Surrogate-model predictions for known or invented materials

amorphous Ni85Ta9Ge6 oxide by ML-r2SCAN+rVV10 (remark: a learned potential made the glass) => elastic modulus 104 GPa
a-C-Y-Si (21 at.% Y and 20 at.% Si, balance C, ρ = 2.035 g/cm³) by ML-r2SCAN+rVV10 (remark: a learned potential made the glass) => elastic modulus 117 GPa
amorphous Ge49Sb10Se20Te21 by ML-r2SCAN+rVV10 (remark: a learned potential made the glass) => elastic modulus 34.1 GPa
a-Zn-Si-Ti-O (cation ratio Zn:Si:Ti = 58:31:11) by ML-r2SCAN+rVV10 (remark: a learned potential made the glass) => elastic modulus 85 GPa
a-Y-Ca-Si-O (cation ratio Y:Ca:Si = 84:8:8) by ML-r2SCAN+rVV10 (remark: a learned potential made the glass) => elastic modulus 106 GPa
a-Sb-Te-Se-P (33 at.% Te, 18 at.% Se and 4 at.% P, balance Sb) by ML-r2SCAN+rVV10 (remark: a learned potential made the glass) => elastic modulus 21.6 GPa
amorphous Ni38Al52Mo10 by ML-r2SCAN (remark: a learned potential made the glass; the modulus is about 15% above a fully relaxed glass's) => elastic modulus 140 GPa
amorphous Sc51Al49 oxynitride with 54% N by ML-r2SCAN+rVV10 (remark: a learned potential made the glass) => elastic modulus 162 GPa
a-Zn-Al-O (cation ratio Zn:Al = 63:37) by ML-r2SCAN+rVV10 (remark: a learned potential made the glass) => elastic modulus 102 GPa
a-Al31.2Y12.4Ca2.3O27.1N27.1 by ML-r2SCAN+rVV10 (remark: a learned potential made the glass) => elastic modulus 149 GPa
Nb-Hf-Y metallic glass (18 at.% Hf and 13 at.% Y, balance Nb) by ML-r2SCAN (remark: a learned potential made the glass; the modulus is about 15% above a fully relaxed glass's) => elastic modulus 77 GPa
amorphous N65Si35 oxide by ML-r2SCAN+rVV10 (remark: a learned potential made the glass) => elastic modulus 45.5 GPa
amorphous Li29Ge27Sn26In18 oxide by ML-r2SCAN+rVV10 (remark: a learned potential made the glass) => elastic modulus 95 GPa
a-Ta-Y-Si-O (cation ratio Ta:Y:Si = 45:28:27) by ML-r2SCAN+rVV10 (remark: a learned potential made the glass) => elastic modulus 88 GPa
a-Si-Y-O (cation ratio Si:Y = 71:29) by ML-r2SCAN+rVV10 (remark: a learned potential made the glass) => elastic modulus 77 GPa
a-Ba-La-Zr-O (cation ratio Ba:La:Zr = 43:35:22) by ML-r2SCAN+rVV10 (remark: a learned potential made the glass) => elastic modulus 59 GPa